Estimated by a model fitted to DFT

| Crystal | Symmetry | System | Theory | Remark | Result |
|---|---|---|---|---|---|
| ZrO2 | P2_1/c, No. 14 | Si_i migration, monoclinic, neutral | ML-estimated hybrid DFT (HSE06) | - | migration barrier 2.28 eV |
| zircon (ZrSiO4) | - | substitutional Li impurity at the Si site complexed with a substitutional Sc impurity at the Si site (LiSi–ScSi) | ML-estimated hybrid DFT (HSE06) | - | binding energy (positive if they attract) (between neutral defects) 1.18 eV |
| wurtzite AlN | P6_3mc, No. 186 | substitutional Sn impurity at the Al site complexed with O in an interstitial position (Sn_Al–O_i) | ML-hybrid DFT (HSE06) | - | binding energy (positive if they attract) (Sn_Al(+1) + O_i(-2) → Sn_Al–O_i(-1)) 1.43 eV |
| Cu2O | Pn-3m, No. 224 | Co_i migration, cuprite, +2 charge state | ML-estimated DFT (r2SCAN) | - | migration barrier 0.55 eV |
| zincblende CdTe | - | substitutional Br impurity at the Te site complexed with a substitutional I impurity at the Te site (BrTe–ITe) | ML-predicted hybrid DFT (HSE06) | - | binding energy (positive if they attract) (Fermi level at mid-gap) -0.18 eV |
| h-BN | P63/mmc | C on N's site next to Cd on B's site | ML-predicted hybrid DFT (HSE06) | - | binding energy (positive if they attract) (C_N(+1) + Cd_B(+1) → C_N–Cd_B(+2)) 2.29 eV |
| diamond (C) | - | substitutional Al complexed with substitutional Bi (AlC–BiC) | surrogate hybrid DFT (HSE06) | shallow levels aren't counted | transition level above valence band (+1/0) 1.65 eV |
| 4H-SiC | P63mc | Be on Si's site next to Sb on C's site | ML-hybrid DFT (HSE06) | shallow levels aren't counted | transition level above valence band (+1/0) 0.65 eV |
| m-HfO2 | - | substitutional N impurity at the O site complexed with Fe in an interstitial position (N_O–Fe_i) | ML-estimated hybrid DFT (HSE06) | - | binding energy (positive if they attract) (N_O(0) + Fe_i(+3) → N_O–Fe_i(+3)) 1.43 eV |
| cubic Sc2O3 | - | substitutional C impurity at the Sc site complexed with the Sc vacancy (CSc–VSc) | ML-predicted hybrid DFT (HSE06) | shallow levels aren't counted | transition level above valence band (+2/+1) 0.77 eV |
| beta-Si3N4 | - | substitutional Ti impurity at the Si site complexed with Na in an interstitial position (Ti_Si–Na_i) | estimated hybrid DFT (HSE06) | shallow levels aren't counted | transition level above valence band (0/-1) 4.58 eV |
| Si | Fd-3m, No. 227 | vacancy-mediated vanadium diffusion on the Si sublattice, diamond-cubic, -1 charge state | ML-predicted DFT (r2SCAN) | - | migration barrier 1.69 eV |
| 2H-MoS2 | P6_3/mmc, No. 194 | substitutional Se impurity at the S site complexed with a substitutional Zn impurity at the Mo site (SeS–ZnMo) | estimated hybrid DFT (HSE06) | - | binding energy (positive if they attract) (Se_S(0) + Zn_Mo(-3) → Se_S–Zn_Mo(-3)) 0.02 eV |
| wurtzite GaN | - | substitutional Te impurity at the N site complexed with a native N interstitial (Te_N–N_i) | estimated hybrid DFT (HSE06) | shallow levels aren't counted | transition level above valence band (+2/+1) 1.2 eV |
| α-quartz SiO2 | P3221 | F on O's site next to S on O's site | ML-estimated hybrid DFT (HSE06) | - | binding energy (positive if they attract) (F_O(+1) + S_O(+1) → F_O–S_O(+2)) -0.47 eV |
| In2O3 | Ia-3 | N migration by the interstitial mechanism, bixbyite, charge -1 | ML-DFT (r2SCAN) | - | migration barrier 1.75 eV |
| La2O3 | P-3m1, No. 164 | diffusion of the Se_O-V_O complex, hexagonal, +2 charge state | ML-predicted DFT (r2SCAN) | - | migration barrier 1.9 eV |
| theta-Al2O3 | - | substitutional Ga impurity at the Al site complexed with a substitutional Mo impurity at the Al site (GaAl–MoAl) | surrogate hybrid DFT (HSE06) | - | binding energy (positive if they attract) (Fermi level at the valence band's top) -0.13 eV |
| ZnS | F-43m, No. 216 | diffusion of the Se_S-V_S complex, zinc-blende, -2 charge state | ML-estimated DFT (r2SCAN) | - | migration barrier 2.92 eV |
| HfZrO4 | Pc | As on O's site next to Na on Hf's site, an ordered alloy | ML-predicted hybrid DFT (HSE06) | shallow levels aren't counted | transition level above valence band (-2/-4) 3.31 eV |
| zinc-blende AlAs | F-43m | C on As's site next to interstitial Li | ML-hybrid DFT (HSE06) | - | binding energy (positive if they attract) (C_As(-1) + Li_i(+1) → C_As–Li_i(0)) 0.43 eV |
| rutile GeO2 | - | substitutional Hf impurity at the Ge site complexed with a substitutional Sc impurity at the Ge site (HfGe–ScGe) | estimated hybrid DFT (HSE06) | shallow levels aren't counted | transition level above valence band (+1/0) 0.19 eV |
| wurtzite ZnO | - | substitutional I impurity at the O site complexed with H in an interstitial position (I_O–H_i) | surrogate hybrid DFT (HSE06) | - | binding energy (positive if they attract) (I_O(+1) + H_i(+1) → I_O–H_i(+2)) -0.43 eV |
| zincblende InP | F-43m, No. 216 | substitutional Cu impurity at the In site complexed with a substitutional Y impurity at the In site (CuIn–YIn) | estimated hybrid DFT (HSE06) | - | binding energy (positive if they attract) (Cu_In(0) + Y_In(0) → Cu_In–Y_In(0)) 0.13 eV |